Estimates, from a fitted model

# ML-estimated formation energy [eV/atom]; ML-estimated thermal conductivity [W/m·K]; ML-estimated Debye temperature [kelvin]
Li1.4B0.6: -0.12 29 491
RbMgI3: -1.48 0.52 125
rhombohedral CaHfF6 (R-3m): -4.12 2.9 294
K6Si2Sb3F23: -2.96 0.77 238
V2InFe: -0.06 11 358
CaEr2O4: -3.73 2.3 409
PbBiO(PO4): -1.88 1.3 265
orthorhombic Ho5Rh4 (Pnma): -0.82 21 213
AgGaNi2: -0.18 71 327
SiFe3Ru2: -0.22 15 415
Cd2Sn: -0.01 38 176
HfAl3.6Cu8.4: -0.25 29 366
LiAg2 (Fd-3m): -0.12 120 218
Cl9Cs2Gd2Li: -2.50 0.77 179
MnNbGaMoO8: -2.31 1.7 399
Lu2Ir3Sn5: -0.68 9 233
cubic MgRuO3 (Pm-3m): -1.86 7.8 533
TaCB: -0.61 45 602
tetragonal SrC4O4 (I4/mcm): -1.29 3.1 320
YAl4Rh (Cmcm): -0.72 24 451
CoAg: 0.25 50 279
CGe3: 0.21 26 462
Re3Sb7: 0.02 5.6 288
InO (Fm-3m): -1.58 17 278